Neural-network predictions for known or invented materials (not calculations)

Crystal	Theory	Remark	Conduction band offset ΔEc (positive if lower in Mg0.1875Zn0.8125O) [eV]
Zn0.8125Mg0.1875O/AlN interface, pseudomorphic on GaN(0001)	ML-HSE06 + SOC	this method failed a lab check	1.48